Surrogate-model predictions

| crystal | functional | interface separation energy [J/m2] |
|---|---|---|
| Fm-3m Rh2P(111) on Im-3m Ta(100) | ML-estimated r2SCAN+rVV10 | 4.43 |
| cubic YIr<sub>2</sub>(100)/cubic ScS(100) | ML-estimated r2SCAN+rVV10 | 2.27 |